Estimates, from a fitted model

Columns: ML-estimated enthalpy of formation [eV atom⁻¹]; ML-estimated Debye temperature [K]; ML-estimated bulk modulus [gigapascals]
SrTaN2 is -1.50 470 188
Mn2Se7 is -0.43 220 38.6
H2Se (hydrogen selenide) is -0.06 170 7.9
As0.3P0.7Se is -0.10 170 14.1
WSiO4 [I4_1/amd, tetragonal] is -2.48 550 196
PdAl2 [P6/mmm, hexagonal] is -0.65 360 125
CuH6SeO7 is -0.96 360 32.4
KAlBr4 (potassium tetrabromoaluminate) is -1.67 130 10.1
OsS3 is -0.43 300 70
Li2CdH4 is -0.19 400 27.0
Fe4Sb is 0.00 280 112
NaCaF3 is -3.72 460 57
Ca6P is -0.42 250 22.3
YbCo3 is -0.15 260 119
CaNb11 is 0.01 260 155
Li2MoS4 is -0.93 240 18.3
Mo3.31Pt0.69 is -0.08 370 289
SiRu2 is -0.38 430 251
Sn3BN5 is -0.13 460 161
K3AlH6 (potassium hexahydridoaluminate) is -0.32 380 22.1
AgInCl4 is -1.11 150 18.6
WO4 is -1.57 230 30.2
GeS2H4O10 [Fddd] is -1.43 400 34.4
ZrSb [P6_3/mmc, hexagonal] is -0.90 290 93